Rough figures, taken from calculations and perturbed at random

crystal, case, theory, migration energy (in all three dimensions) [eV]
zinc-blende GaSb, "+1 state of Mn_int, unpaired electrons: 4", approximate r2SCAN, 0.16